Predictions of a model fitted to DFT:

Crystal & Theory & Remark & Result \\
\hline
amorphous Si51Sc42Ti7 oxide & ML-HSE06 & a learned potential made the glass & predicted band gap including tail states 4.88 eV \\
a-Si-La-O-N (cation ratio Si:La = 50:50, N/(N+O) = 0.35) & ML-HSE06 & a learned potential made the glass & predicted band gap including tail states 4.09 eV \\
amorphous Sb26As18Ge8S30Te18 & ML-HSE06 & a learned potential made the glass & predicted band gap excluding tail states 1.72 eV \\
a-Si–As–Te–Se (11 at.% Si, 13 at.% As, 14 at.% Te and 62 at.% Se) & ML-HSE06 & a learned potential made the glass & predicted band gap excluding tail states 2.07 eV \\
amorphous Si38Al34Sc21La7 oxynitride with 13% N & ML-HSE06 & a learned potential made the glass & predicted band gap including tail states 4.65 eV \\
a-Ga–Sb–Te–Se (28 at.% Ga, 24 at.% Sb, 29 at.% Te and 19 at.% Se) & ML-HSE06 & a learned potential made the glass & predicted band gap excluding tail states 1.67 eV \\
a-Si–Sb–Te (17 at.% Si, 38 at.% Sb and 45 at.% Te) & ML-r2SCAN+D3 & a learned potential made the glass & predicted band gap excluding tail states 1.06 eV \\
amorphous As92Ti8 oxynitride with 8% N & ML-HSE06 & a learned potential made the glass & predicted band gap including tail states 3.75 eV \\
amorphous Si65Al26Sr9 oxynitride with 13% N & ML-HSE06 & a learned potential made the glass & predicted band gap including tail states 4.85 eV \\
a-Si-Sc-O-N (cation ratio Si:Sc = 85:15, N/(N+O) = 0.16) & ML-HSE06 & a learned potential made the glass & predicted band gap including tail states 4.69 eV \\
a-Ge–As–Te–Se (20 at.% Ge, 10 at.% As, 21 at.% Te and 49 at.% Se) & ML-r2SCAN+D3 & a learned potential made the glass & predicted band gap excluding tail states 1.44 eV \\
a-Ge–Sb–Se (24 at.% Ge, 14 at.% Sb and 62 at.% Se) & ML-r2SCAN+D3 & a learned potential made the glass & predicted band gap excluding tail states 1.67 eV \\